Within ML-r²SCAN, BaPt2Ga2 (Cmcm) is found to have a mean imaginary part of the interband dielectric function from 800 to 2500 nm of 28.3.

Within ML-r²SCAN, tetragonal TiZn$_4$Pt$_3$Sr$_2$ (P$\bar{4}$m2) is found to have a minimum Drude plasma frequency over polarization directions of 2.04 eV.

Within ML-r²SCAN, orthorhombic Rh$_3$ZrSc$_2$ (Immm) is found to have an ε″ (interband, 1.25 eV) of 25.3.

monoclinic NbMgF$_7$ (P2$_1$/m) (temperature: 300 K) was studied in ML-r²SCAN, where its 90% quantile of the κ$_L$-weighted phonon frequency distribution equals 435 cm⁻¹.